Machine-learning estimates, not calculations

We ran estimated HSE06 on Ca on C's site next to Sn on C's site in 4H-SiC (P63mc) and found that its association energy (E_F at the CBM, positive = bound) is 0.26 eV.

When the (B_Hf–F_i) defect complex in monoclinic HfO2 (P21/c) is calculated with ML-HSE06, the association energy (B_Hf× + F_i× -> (B_Hf-F_i)×, positive = bound) is 1.84 eV.

When the (N_O–Sn_Al) defect complex in alpha-Al2O3 (R-3c) is calculated with ML-predicted HSE06, the association energy (N_O× + Sn_Al• -> (N_O-Sn_Al)•, positive = bound) is 0.31 eV.